Crystal  Space group  Method  Remark  Result
Ti2AlC (0001) (P63/mmc) covered by PdCu3 (111) (Pm-3m)  -  ML-r²SCAN+rVV10  this method failed a lab check  ideal work of separation 4.45 J/m²
RaSr2S3  P1  ML-r²SCAN+rVV10  -  hole mass 1.16 m_e
Cs2Na4Ba6Sr3Te12  No. 123  ML-vdW-DF-cx  -  heat of formation -1.52 eV/atom
amorphous Hf61Zn39 oxynitride with 44% N  -  ML-r2SCAN meta-GGA  a learned potential made the glass  low-frequency dielectric constant 21.4
(NH4)2NaAlF6  No. 61  ML-HSE06 hybrid DFT  -  predicted energy band gap 9.08 eV
Ag4Pt5 (100) surface  No. 139  ML-r2SCAN meta-GGA  -  specific surface energy 1.48 J/m²
Hf3O3N2  No. 8  ML-r2SCAN meta-GGA  -  high-frequency relative permittivity 5.14
Ho3MnGa3Cu2  P6/mmm  ML-r2SCAN meta-GGA  -  unscreened plasma frequency 2.79 eV
TiMo2Ga2  No. 1  ML-r2SCAN meta-GGA  -  mean linear CTE at room temperature 7.8 ppm/K
ZrSe3 (001) (P21/m)/CaNb2O6 (010) (Pbcn) heterointerface  -  ML-r²SCAN+rVV10 with HSE06 band edges  -  valence band offset of ZrSe3 with respect to CaNb2O6 2.48 eV
amorphous Hf64Ba23Ti13 oxide  -  ML-r²SCAN+rVV10  a learned potential made the glass  mass density 7.55 g/cc
Y4Sc3Si6Pd3  No. 6  ML-r2SCAN meta-GGA  -  mean linear CTE at room temperature 10.4 ppm/K